Ta2S in P4/nmm, no. 129, vacancy-mediated S self-diffusion, path: the easiest by ML-r2SCAN+rVV10 on a learned potential's paths => activation barrier for hopping 1.98 eV
MnScO2 in R-3m, no. 166 by ML-r2SCAN+rVV10 => plasma energy ħω_p 2.64 eV
Rh19Hf13Ca6 in R-3, no. 148 by ML-r2SCAN => incompressibility 130 GPa
monolayer α-In2Se3 (octahedral In down) on VS2 by ML-r2SCAN+rVV10 with HSE06 band edges (remark: this method failed a lab check) => n-SBH 0.24 eV
Rb4TmGaH2S4 in P-1, (01-1) surface, from the bulk band edges by ML-r2SCAN (remark: 4f levels left out) => ionisation energy 4.09 eV
Ba3Sb2P4 in P-1, no. 2, H_i, Δμ at the growth limit of lowest defect ΔH_f by ML-r2SCAN with HSE06 band edges (remark: further charges may be stable) => defect formation energy at mid-gap 0.85 eV
beryllium aluminate (100)/silver hexafluorotantalate (102) interface by ML-r2SCAN+rVV10 (remark: this method failed a lab check) => interface separation energy 1.53 J/m2
Pb3Sn2Er3Rb8 in P4/nbm, no. 125 by ML-r2SCAN+rVV10 (remark: without LO-TO splitting) => highest optical phonon frequency at Γ 171 cm^-1
melt-quenched amorphous C-Si-Ca (16 at.% Si and 11 at.% Ca, balance C, ρ = 2.051 g/cm³) by ML-r2SCAN+rVV10 (remark: a learned potential made the glass) => modulus of elasticity in tension 131 GPa
Zr in P6/mmm, dilute Pd solute by ML-r2SCAN => enthalpy of solution from the pure element -0.56 eV
Nb3GaN6 in Cmc2_1, no. 36 by ML-r2SCANh => high-frequency relative permittivity 10.2
Al2SiO5 in P-1, interstitial Co by an ML model of the study of a defect (r2SCAN, against HSE06's band edges) (remark: further charges may be stable) => defect formation energy (DFE) with E_F at the center of the band gap, under defect-favoring growth conditions 4.24 eV
melt-quenched amorphous SiTaON (24.8 at.% Si, 10.1 at.% Ta, 44.8 at.% O and 20.2 at.% N) by ML-HSE06 (remark: a learned potential made the glass) => predicted E_gap (incl. tail states) 3.34 eV
dicobalt silicide (101) deposited on aluminum arsenide (100) by ML-r2SCAN+rVV10 with HSE06 band edges (remark: this method failed a lab check) => n-SBH 1.17 eV
Pt4Pd in I4/m, no. 87, (121) slab by ML-RPBE => E_ads(O) from RPBE 1.39 eV
magnesium aluminum oxide in Fd-3m, no. 227, Ta_Mg by ML-r2SCAN with HSE06 band edges (remark: further charges may be stable) => (0/−) CTL above the VBM 6.84 eV
scandium(0001)/C-terminated tungsten carbide-structured tungsten carbide (0001) stack by ML-r2SCAN+rVV10 (remark: this method failed a lab check) => work of interfacial separation per unit area 6.26 J/m2
melt-quenched amorphous S-Ge-Si (22 at.% Ge and 19 at.% Si, balance S) by ML-HSE06 (remark: a learned potential made the glass) => predicted E_g excluding tail states 2.88 eV
a-SiO2/a-HfO2 heterostructure with a ternary oxide interlayer of 75 cation% Ta and 25 cation% Tm by ML-r2SCAN (remark: a learned potential made the glass; this method failed a lab check; the HfO2 is largely crystalline) => V_t shift -0.092 V
Ti3Mn2Cr9Sb4 in P-62m by ML-r2SCAN => predicted band gap 0.00 eV
MnSb in P63/mmc by ML-r2SCAN => ρ(300 K) 19.4 uOhm cm
melt-quenched amorphous Se-Te-Y (16 at.% Te and 9 at.% Y, balance Se) by ML-r2SCAN (remark: a learned potential made the glass) => low-frequency dielectric constant 15.4
RuFeCaP2 in I-4m2, no. 119 by ML-r2SCAN => shear modulus μ 59 GPa
amorphous B52Ti48 oxide by ML-r2SCAN+rVV10 (remark: a learned potential made the glass) => modulus of elasticity in tension 72 GPa
F-terminated diamond(111)/trichromium silicide interface by ML-r2SCAN with HSE06 band edges (remark: this method failed a lab check) => n-SBH 0.60 eV
palladium in P6_3/mmc, no. 194, dilute Sr solute by ML-r2SCAN => enthalpy of solution from the pure element -0.83 eV
IrGa on GaN(10-10) by ML-r2SCAN with HSE06 band edges (remark: this method failed a lab check) => n-SBH 1.05 eV
zinc oxide (0001)A/strontium titanate (110) stack by ML-r2SCAN+rVV10 with HSE06 band edges => valence-band offset (ZnO minus SrTiO3) 0.20 eV
InBiY2O7 in P-1, no. 2, (01-1) slab by ML-r2SCAN => γ_surf 1.08 J/m2
AlHfGa2 in Fm-3m, no. 225, (331) slab by ML-r2SCAN => γ_surf 0.95 J/m2
Ti9FeSbO22 in P2, (100) surface, from the bulk band edges by ML-HSE06 => ionisation energy 8.74 eV
Ir in Al at 700 K by ML-r2SCAN => ΔG_seg (bulk → GB) -0.62 eV